Estimated by a model fitted to DFT

Task: estimate the estimated r²SCAN+rVV10 result for HfW2(100) on top of Y2C3(100).
Answer: work of separation (WoS) 3.6 J/m2

Q: What does estimated r²SCAN+rVV10 give for a CuZn(110) coating on MgF2(101) (remark: this method failed a lab check: a work of adhesion's change between two substrates)?
A: The interfacial cleavage energy is 0.41 J/m2.

Task: estimate the estimated r²SCAN+rVV10 result for a W(110) coating on VSi2(11−21) (remark: this method has passed no lab check, and failed one on pairs that react).
Answer: interfacial cleavage energy 4.81 J/m2

Task: estimate the estimated r²SCAN+rVV10 result for P42/mnm Ti2N(110) on P-421m BaSe3(100) (remark: this method failed a lab check: work of separation).
Answer: work of separation (WoS) 4.38 J/m2

Q: What does estimated r²SCAN+rVV10 give for a Pt3Sn(111) coating on MoB2(01−12) (remark: this method has passed no lab check, and failed one on pairs that react)?
A: The interfacial cleavage energy is 3.44 J/m2.

Q: What does estimated r²SCAN+rVV10 give for Tl(10-10) on top of Ti3Se4(11-20)?
A: The work of separation (WoS) is 0.44 J/m2.

Q: What does estimated r²SCAN+rVV10 give for I-42d CuInTe2(001) on Cmc21 Ca3Ti2O7(100)?
A: The work of separation (WoS) is 0.41 J/m2.

Q: What does estimated r²SCAN+rVV10 give for LaNi2(100) on top of tetragonal HfO2(100) (remark: this method failed a lab check: work of separation)?
A: The work of separation (WoS) is 1.94 J/m2.